Rough figures, taken from calculations and perturbed at random

According to approximate HSE06 hybrid DFT, the Hᵢ-Hᵢ complex in α-quartz SiO₂ (No. 154) (remark: H_i–H_i(+2) is lower with its parts further apart) has an association energy (positive means attraction) for Fermi energy at the valence band edge of -1.35 eV. According to approximate HSE06 hybrid DFT, Si on B's site next to a vacancy of B in BN (F-43m) has a (0/−) thermodynamic transition level below the conduction band edge of 3.72 eV.